None of the values below was calculated or measured; each is a machine-learned estimate of what the named method would yield. Some random noise has been added.

The trap binding energy (last interstitial only, all species neutral, positive if trapped) that ML-estimated HSE06 assigns to the complex formed when the Hf interstitial joins the vacancy-centred B3V cluster in silicon is about 4.9 eV.
If ML-estimated HSE06 is used for the 1NN complex of an interstitial Ta atom with one Ta atom in an interstitial position in Ge (remark: all defects neutral), the resulting pair binding energy is about 1.51 eV.
The short answer is that the ML-estimated HSE06 pair stabilization energy (energy saved by combining two neutral defects into a neutral complex) for a complex of the As_Si substitutional defect and Ag at an interstitial site at nearest-neighbour separation in SiGe (F-43m) is 0.5 eV.
Applied to germanium containing an extra B atom between lattice sites and Pd substituting for Ge as nearest neighbours, ML-estimated HSE06 gives the binding energy (neutral pair relative to its separate neutral parts, positive if bound) as about 2.7 eV.
Property: pairwise binding energy; system: one Br atom in place of a host Si atom with Y at a site normally held by Si as its nearest neighbour in silicon (remark: all defects neutral); ML-estimated HSE06 value: about 3.3 eV.
With ML-estimated HSE06, the pair dissociation energy (energy needed to split the neutral pair into isolated neutral defects) for a defect pair in Si with a single B atom replacing Si next to a single Ag interstitial is 1.4 eV.
